Formula  Space group  Case  Method  Remark  E_vac − E_CBM [eV]
C₂₇H₂₇NO₄  P1, #1  (100) facet, from the bulk band edges  ML-r2SCAN  -  2.2
La₂Pb₂O₇  Cmc2₁, #36  (010) facet, from the bulk band edges  ML-HSE06  -  5.0
K₂RuO₄  P-62m, #189  (10-10) facet, from the bulk band edges  ML-HSE06  -  2.6
PrSiSe₃  Pna2₁, #33  (010) facet, from the bulk band edges  ML-HSE06  4f levels left out  3.9
spinel HgAl₂S₄  -  (111) facet, from the bulk band edges  ML-r2SCAN  -  4.4
CaRhTeO₆  P-31c, #163  (0001) facet, from the bulk band edges  ML-r2SCAN  -  4.4
Sb₂SeTe₂  R-3m, #166  (0001) facet, from the bulk band edges  ML-HSE06  -  4.3
SrCN₂  Pnma, #62  (011) facet, from the bulk band edges  ML-HSE06  -  0.4
Ba₆BiAm(BO₃)₆  R-3, #148  (3-1-24) facet, from the bulk band edges  ML-r2SCAN  -  2.7
Rb₂CuBr₃  Pnma, #62  (001) facet, from the bulk band edges  ML-r²SCAN+rVV10  -  1.5
SnO₂  P3₁21, #152  (10-11) facet, from the bulk band edges  ML-HSE06  -  5.7
BaCdBiF  P4/nmm, #129  (101) facet, from the bulk band edges  ML-HSE06  -  2.7
Ca₄Ti₂Fe₂Co₂O₁₅  P3, #143  (10-11) facet, from the bulk band edges  ML-HSE06  -  4.8
Ag2CdGeTe4  I-42m  (101) surface, from the bulk band edges  ML-HSE06  -  4.9
Hf₃ON₃Cl  R-3m, #166  (0001) facet, from the bulk band edges  ML-HSE06  -  4.0
Ba₃MoN₄  C2/c, #15  (110) facet, from the bulk band edges  ML-r2SCAN  -  0.9